Surrogate-model predictions

the cubic ThP (100)/trigonal Ba₅Ta₄O₁₅ (0001) interface was studied in estimated r²SCAN+rVV10 (remark: this method failed a lab check: work of separation), where its interface separation energy equals 0.6 J m⁻².
the orthorhombic Zr₂Se (010)/rhombohedral Bi₂GeTe₄ (0001) interface was studied in estimated r²SCAN+rVV10 (remark: this method failed a lab check: work of separation), where its interface separation energy equals 1.7 J m⁻².
Within estimated r²SCAN+rVV10, the tetragonal Sr₃Ti₂O₇ (001)/orthorhombic ThSe₂ (100) interface is found to have an interface separation energy of 0.3 J m⁻².
the orthorhombic GeAsSe (001)/tetragonal ZrO₂ (001) interface was studied in estimated r²SCAN+rVV10, where its interface separation energy equals 0.5 J m⁻².
the monoclinic Te₂O₅ (001)/monoclinic Nb₂O₅ (100) interface was studied in estimated r²SCAN+rVV10, where its interface separation energy equals 1.1 J m⁻².
the LaGaO₃ (010)/Sn (100) interface was studied in estimated r²SCAN+rVV10 (remark: this method failed a lab check: a work of adhesion's change between two substrates), where its work of interfacial separation per unit area equals 1.4 J m⁻².
the cubic HfIr₃ (100)/tetragonal Ni₃P (100) interface was studied in estimated r²SCAN+rVV10, where its interface separation energy equals 4.4 J m⁻².
the cubic ThGe (100)/hexagonal SrCuAs (0001) interface was studied in estimated r²SCAN+rVV10 (remark: this method failed a lab check: work of separation), where its interface separation energy equals 0.7 J m⁻².
the orthorhombic Ag₃Sn (001)/hexagonal Hf (10-10) interface was studied in estimated r²SCAN+rVV10, where its interface separation energy equals 2.8 J m⁻².
the tetragonal Pd₄S (110)/TiSi₂ (010) (Cmcm) interface was studied in estimated r²SCAN+rVV10, where its interface separation energy equals 4.4 J m⁻².
Within estimated r²SCAN+rVV10, the cubic La (111)/rhombohedral LiNbO₃ (11-20) interface (remark: this method failed a lab check: work of separation) is found to have an interface separation energy of 2 J m⁻².
the trigonal ZrTe₂ (0001)/cubic Fe₃Al (100) interface was studied in estimated r²SCAN+rVV10, where its interface separation energy equals 1.4 J m⁻².
Within estimated r²SCAN+rVV10, the Ta-terminated Ta₂AlC (0001)/TiAl (101) interface (remark: this method has passed no lab check, and failed one on pairs that react) is found to have a work of interfacial separation per unit area of 4.4 J m⁻².
the Pd₂Si (0001)/Pd (111) interface was studied in estimated r²SCAN+rVV10 (remark: this method has passed no lab check, and failed one on pairs that react), where its work of interfacial separation per unit area equals 3.3 J m⁻².
Ta(110) on ZnAl2O4(001) (spinel structure) was studied in estimated r²SCAN+rVV10 (remark: this method failed a lab check: a work of adhesion's change between two substrates), where its work of interfacial separation per unit area equals 1.7 J m⁻².
the cubic ZrW₂ (110)/tetragonal CdZnTe₂ (100) [zincblende (110)] interface was studied in estimated r²SCAN+rVV10 (remark: this method failed a lab check: work of separation), where its interface separation energy equals 2.3 J m⁻².